Source of all values: a machine-learned model estimating the named method's output, not calculations or measurements. Some random noise has been added.

System: a defect pair in Al2O3 (C2/m) with Ca at a site normally held by Al next to one Li atom in an interstitial position; functional: ML-HSE06; neutral-pair binding energy: about 6.0 eV.
Using ML-HSE06, we find that the binding energy for a defect pair in BAs with the Zr interstitial next to a single Hf interstitial (remark: all defects neutral) is 1.89 eV.
ML-HSE06 neutral-pair binding energy for La2O3 with a single Zr atom replacing La sitting right next to B occupying one La site: about 1.11 eV.
Property: binding energy (energy released when two neutral defects form a neutral pair); system: a single F atom replacing O paired with Si at a site normally held by O at nearest-neighbour distance in Cu2O; ML-HSE06 value: 1.8 eV.
ML-HSE06 | a pair of adjacent defects in bulk hexagonal BN comprising Li at a site normally held by B and an extra Na atom between lattice sites | neutral-pair binding energy | 5.65 eV
Within the ML-HSE06 approximation, the pair binding energy (energy of the isolated neutral defects minus that of the neutral pair) for the first-neighbour pair formed by a single vanadium interstitial and a single H interstitial in α-Al2O3 takes the value about 1.2 eV.
Note on the 1NN complex of an interstitial Fe atom with an interstitial Ti atom in SnO2 (P42/mnm): binding energy (energy released when two neutral defects form a neutral pair) with ML-HSE06 is about 0.2 eV.
Checked the ML-HSE06 neutral complex binding energy for a complex of the F_N substitutional defect and the N vacancy at nearest-neighbour separation in BN (F-43m) and got 1.92 eV.
We consider the nearest-neighbour configuration of Re substituting for Al and the Ni-on-Al substitution in AlAs (F-43m), for which the ML-HSE06 defect binding energy (pair and separate parts all uncharged, positive means bound) is 0.9 eV.
The neutral complex binding energy obtained with ML-HSE06 for the first-neighbour pair formed by one Sc atom in an interstitial position and a single Be atom replacing Ga in InGaAs2 (P-4m2) is about 1.22 eV.
Entry for a defect pair in θ-Al2O3 with the In_Al substitutional defect next to the Zn interstitial (remark: all defects neutral): ML-HSE06 defect-pair binding energy = about 0.7 eV.
The table lists the ML-HSE06 binding energy (cost of moving the two defects far apart, all species neutral) for the Na interstitial and a single Mn interstitial on neighbouring sites in fluorite CaF2 as 0.10 eV.
